Every entry in this file is a machine-learned estimate of what the listed functional would return, not a calculated or measured result. Some random noise has been added.

If you need the pair binding energy (energy of the isolated neutral defects minus that of the neutral pair) for Zr occupying one Ge site immediately neighbouring the Se-on-Ge substitution in SiGe, ordered as zinc blende (the real alloy is random), ML-estimated HSE06 gives about 1.0 eV.
Q: What is the ML-estimated HSE06 incremental binding energy (separate cluster and interstitial minus the combined complex, all neutral) for interstitial Ni added to a vacancy decorated with one Bi on adjacent substitutional sites in Ge (Fd-3m)? A: about 2.42 eV.
Evaluating the defect-defect binding energy for Na substituting for Si and the La_Si substitutional defect side by side in SiGe (F-43m) (remark: all defects neutral) with ML-estimated HSE06 gives 2.2 eV.
For a vacancy with four Mg on neighbouring lattice sites in Si (Fd-3m) after capturing an interstitial Pd atom, the interstitial detachment energy (cost of moving the added interstitial far from the cluster, all species neutral) at the ML-estimated HSE06 level of theory is 2.63 eV.
We report the ML-estimated HSE06 neutral-state binding energy for a single vanadium atom replacing Ge next to a single Hf atom replacing Si in SiGe (F-43m) as 1.98 eV.
Based on ML-estimated HSE06, the attachment energy (one extra neutral interstitial joining a neutral cluster, positive if bound) for the vacancy-dopant cluster Be3V in Ge (Fd-3m) after capturing a single Ta interstitial is estimated at 2.83 eV.
The short answer is that the ML-estimated HSE06 binding energy (energy released when two neutral defects form a neutral pair) for the nearest-neighbour configuration of one Ba atom in place of a host Ge atom and the Ru interstitial in germanium is about 2.5 eV.
For the nearest-neighbour configuration of an interstitial Mn atom and an interstitial Au atom in germanium, the binding energy (energy released when two neutral defects form a neutral pair) at the ML-estimated HSE06 level of theory is 1.0 eV.
Applied to an extra Cl atom between lattice sites attached to the In2V complex in Si (Fd-3m), ML-estimated HSE06 gives the capture energy (drop in energy on adding one neutral interstitial to the neutral cluster) as 3.7 eV.
We report the ML-estimated HSE06 binding energy for a single Cr atom replacing Si and the Pd_i defect in adjacent positions in the SiGe, ordered as zinc blende (the real alloy is random) lattice (remark: all defects neutral) as 1.8 eV.
The ML-estimated HSE06 functional places the neutral-state binding energy for a single Cu interstitial immediately neighbouring one Co atom in an interstitial position in SiGe at 0.56 eV.
For the defect in Si (Fd-3m) made by adding one Zr atom in an interstitial position to the dopant-decorated vacancy GeV (remark: all defects neutral), the interstitial-to-cluster binding energy at the ML-estimated HSE06 level of theory is 3.3 eV.
ML-estimated HSE06 | the complex formed when interstitial Pd joins the dopant-decorated vacancy CV in Si (Fd-3m) | attachment energy (one extra neutral interstitial joining a neutral cluster, positive if bound) | 4.2 eV
Estimated binding energy (energy released when two neutral defects form a neutral pair) for a single Pd interstitial immediately neighbouring P at a site normally held by Si in SiGe (F-43m) (ML-estimated HSE06): about 0.3 eV.
For the F-on-Ge substitution directly beside Na on a host lattice site in germanium, we find the ML-estimated HSE06 pair dissociation energy (energy needed to split the neutral pair into isolated neutral defects) to be 2.8 eV.
For reference, the ML-estimated HSE06 neutral-interstitial binding energy for the Zr_i defect bound to a dopant-vacancy complex of composition Be2V in Si is 3.56 eV.
Based on ML-estimated HSE06, the trapping energy (energy released when the neutral cluster binds one more neutral interstitial) for an interstitial Na atom bound to the In3V complex in silicon is estimated at 0.94 eV.
In this work, the pairwise binding energy for the first-neighbour pair formed by B at an interstitial site and interstitial Pd in Ge (remark: all defects neutral) at the ML-estimated HSE06 level is about 1.51 eV.
